None of the values below was calculated or measured; each is a machine-learned estimate of what the named method would yield. Some random noise has been added.

With the estimated r2SCAN functional, the work of separation (relaxed separated slabs minus the joined interface, per unit area, with the impurity on its preferred side) for the interface between NiAl(110) and α-MoB-type WB(112) containing C at an areal density of 4.3 nm^-2 (remark: not checked against measurements) works out to 2.39 J/m2.
For a system consisting of a single Sn atom replacing Si as a nearest neighbour of a vacancy on the Ge sublattice in SiGe, ordered as zinc blende (the real alloy is random), the estimated HSE06 binding energy (cost of moving the two defects far apart, all species neutral) is about 1.3 eV.
With the estimated r2SCAN functional, the interface segregation energy for interstitial S at the junction of Au (fcc) and Si(001) (remark: an idealized interface) works out to -1.5 eV.
Note that the estimated HSE06 binding energy (drop in energy from two distant neutral defects to one neutral pair) for the first-neighbour pair formed by the Li adatom and N occupying one Se site in monolayer MoSe2 is about 2.4 eV.
Note on substitutional C on the Ti site as a nearest neighbour of an extra Nb atom between lattice sites in tetragonal SrTiO3: binding energy (energy released when two neutral defects form a neutral pair) with estimated HSE06 is 3.6 eV.
With exchange and correlation described by estimated r2SCAN, the interfacial segregation energy (energy at the preferred interface site, taking the semiconductor interior as zero) for a single S interstitial where amorphous Y0.9Hf0.1O1.55 meets SiGe3(001) (remark: an idealized interface; a learned potential made the glass) is -1.0 eV.
We report the estimated r2SCAN work of separation (relaxed, with the impurity staying on whichever surface gives the lower energy) for a film of Co(0001) on TiO2(101) (rutile structure) with 4.0 atoms/nm² of B at the interface (remark: not checked against measurements) as 1.47 J/m².
What does estimated HSE06 give for the neutral complex binding energy of an extra Cl atom between lattice sites and one Cl atom in an interstitial position in adjacent positions in the Ge lattice? -0.45 eV.
With estimated r2SCAN+rVV10, the work of adhesion (energy per area to part the interface into relaxed surfaces, leaving the impurity where the energy is lower) for Au(111) deposited over 3.2e14 atoms/cm² of F on Co2Si-type Ni2Si(210) (remark: this method has passed no lab check, and failed one on pairs that react) is 1.6 J/m².
Checked the estimated HSE06 pair binding energy for the 1NN complex of substitutional Re on the Ti site with one Cu atom in an interstitial position in anatase TiO2 (remark: all defects neutral) and got about 2.1 eV.
For the F_i defect and one Mn atom in place of a host Si atom on neighbouring sites in silicon, estimated HSE06 gives the neutral-pair binding energy as 1.0 eV.
The estimated r2SCAN+rVV10 result for the relaxed separation energy per unit area of an overlayer of Mo(110) on Ga2O3(100) (β-gallia structure) with Cl at 2.8 atoms per nm² at the buried interface (remark: this method failed a lab check: a work of adhesion's change between two substrates) is about 0.5 J/m².
Estimated r2SCAN predicts the relaxed adhesion energy (work per area to split the interface, minimized over which surface keeps the impurity) for bixbyite-type Y2O3(110) coated with Pd(001), with 1.10 ML of Ti at the boundary (remark: not checked against measurements) to be about 2.27 J/m2.
For Cd(0001) on polar orthorhombic hafnia-type HfO2(110) with 1.4e15 Al atoms per square centimetre where the two meet (remark: this method failed a lab check: a work of adhesion's change between two substrates), the estimated r2SCAN+rVV10 work of separation after relaxation is about 1.3 J/m².
The defect-defect binding energy for a vacant Se site directly beside an extra W atom between lattice sites in WSe2 (P63/mmc) (remark: all defects neutral), according to estimated HSE06, is 2.88 eV.
The entry for the Cr(110)/α-cristobalite-type SiO2(111) interface after the addition of 1.9 atoms/nm² of P (remark: this method failed a lab check: a work of adhesion's change between two substrates) records the estimated r2SCAN+rVV10 relaxed work of separation as 1.03 J/m².
If you need the neutral-pair binding energy for the nearest-neighbour configuration of a single Zn interstitial and one Mn atom in place of a host Ge atom in Ge (Fd-3m), estimated HSE06 gives 2.2 eV.
When one Pd atom in an interstitial position at the Mo (bcc)/Ge(110) interface (remark: an idealized interface) is treated with estimated r2SCAN, the interface segregation energy is -2.7 eV.
